ML estimates for materials that may not exist

Calculations on a BiSb2O3F3(010) slab (No. 13) with ML-r2SCAN yield a γ_surf of 0.2 J/m2.
Calculations on P2_13 PtAl(111)/Pnma LaGaO3(100) with ML-r²SCAN+rVV10 with HSE06 band edges (remark: this method failed a lab check) yield an n-SBH of 1.9 eV.
With ML-r2SCAN, we obtain for RbNb3Se3 (No. 11) a predicted band gap of 0.0 eV.
With an ML model of a learned potential, we obtain for amorphous As22Ge9S69 a density (d) of 2.6 g cm⁻³.
With ML-r2SCAN, we obtain for the (010) surface of CaPd4B3 (Pnma) a γ_surf of 1.4 J/m2.
With ML-r²SCAN+rVV10, we obtain for non-crystalline Se-Sb-Ge (40 at.% Sb and 13 at.% Ge, balance Se) (remark: a learned potential made the glass) a mass per unit volume of 5.2 g cm⁻³.
With ML-r2SCAN, we obtain for Hf4MgCo3Ni6Se11 (Cmcm) a predicted band gap of 0.0 eV.
Calculations on Co6Ge2Si (P-62m) with ML-r2SCAN (remark: without LO-TO splitting) yield a top zone-centre optical mode of 419 cm^-1.
With ML-HSE06+SOC, we obtain for Al0.1875In0.8125P/Ga0.875In0.125As, strained to InP (001) (remark: this method failed a lab check) a band offset VBM(In0.8125Al0.1875P) − VBM(In0.125Ga0.875As) of -0.6 eV.
With ML-r2SCAN, we obtain for a neutral vacancy on the Mg sublattice (V_Mg) in Mg32Si15Sb (No. 229) (Mg-rich growth conditions) an E_f of 0.3 eV.
With ML-r2SCAN, we obtain for Ca3La2Y5Mg5In5 (No. 38) a predicted band gap of 0.0 eV.
With ML-r2SCAN, we obtain for a crystalline MoAg/a-SiO2 gate stack (remark: a learned potential made the glass; this method failed a lab check) an effective workfunction Φ_eff of 4.0 eV.
Calculations on Li on Sr's site in Sr7Hf(BO3)6 (R-3) with ML-DD-RSH-CAM (remark: further charges may be stable) yield an acceptor level (0/-) above Ev of 2.6 eV.
Calculations on Cs3BeCl5 (No. 140) with ML-r²SCAN+rVV10 yield a me* of 0.4 m_0.
Calculations on La2Gd4Mg4NbBiO18 (No. 2) with ML-HSE06 yield a predicted band gap of 3.6 eV.
With ML-r²SCAN+rVV10, we obtain for bilayer SbS2 (remark: this method failed a lab check) a work of separation W_sep of 0.32 J/m2.
Calculations on a S self-interstitial (S_i) in CsTl(SO4)2 (No. 147) with ML-HSE06 (remark: further charges may be stable) yield an acceptor level (0/-) above Ev of 3.3 eV.
With ML-r²SCAN+rVV10, we obtain for bilayer WS2 (remark: this method failed a lab check) a work of separation W_sep of 0.34 J/m2.
With ML-PBEsol, we obtain for Pd3Ga2S2 (No. 166) a formation enthalpy of -0.5 eV per atom.
Calculations on PbTi0.75Hf0.25O3/Na0.5K0.5SbO3, strained to K0.5Ag0.5NbO3 (001) with an ML model of a dielectric-dependent hybrid+SOC (remark: this method failed a lab check) yield a band offset CBM(K0.5Na0.5SbO3) − CBM(PbHf0.25Ti0.75O3) of -2.0 eV.
Calculations on Pd2Si in contact with AlGaN2(0001) with ML-r2SCAN yield an interface energy per unit area of 1.7 J/m2.
With ML-HSE06+SOC, we obtain for Al0.0625Ga0.9375As0.5625Sb0.4375/InP, strained to InP (001) (remark: this method failed a lab check) a band offset CBM(InP) − CBM(Al0.0625Ga0.9375As0.5625Sb0.4375) of -0.2 eV.
With ML-r²SCAN+U, we obtain for Sc3NbO6 (No. 13) a bulk modulus of 186 GPa.
Calculations on AgIn3P2 (No. 139) with ML-r2SCAN yield a bulk modulus of 62 GPa.
With ML-r²SCAN+rVV10 with HSE06 band edges, we obtain for S on the Mn site (S_Mn) in LaMnInS3 (No. 62) (remark: further charges may be stable) a donor level (+/0) above Ev of 0.4 eV.
With ML-r²SCAN+rVV10, we obtain for bilayer HfZrS6 (remark: this method failed a lab check) a work of separation W_sep of 0.32 J/m2.
Calculations on bilayer TiNBr with ML-r²SCAN+rVV10 (remark: this method failed a lab check) yield a work of separation W_sep of 0.25 J/m2.
Calculations on K3LiVRuO6 (No. 5) with ML-r²SCAN+U yield a me* of 17 m_0.
With ML-HSE06, we obtain for Ti3OF5 (No. 31) a predicted band gap of 1.2 eV.
With ML-r²SCAN+rVV10 with HSE06 band edges, we obtain for monolayer PdSe2 on Ni(100) (remark: this method failed a lab check) an n-SBH of 1.0 eV.
Calculations on Ni4PtSn (No. 191) with ML-r2SCAN yield a predicted band gap of 0.0 eV.
Calculations on F-43m SiC(100) on R-3m CuGaO2(01-12) with ML-r²SCAN+rVV10 (remark: this method failed a lab check) yield a W_sep of 2.6 J/m2.